Machine-learning estimates, not calculations

## orthorhombic BaPd(111) with an orthorhombic HfSi(110) overlayer
estimated r²SCAN+rVV10 results
work of separation: 1.86 J m-2

## orthorhombic BaCl2(100) with a rhombohedral AgScO2(01-12) overlayer
estimated r²SCAN+rVV10 results
work of separation: 0.46 J m-2

## Pnma TiSi(210) on Pm-3n V3Sb(100)
estimated r²SCAN+rVV10 results
work of separation: 3.73 J m-2

## trigonal Sb2Te(0001) with a hexagonal NbB2(10-11) overlayer
estimated r²SCAN+rVV10 results
work of separation: 0.88 J m-2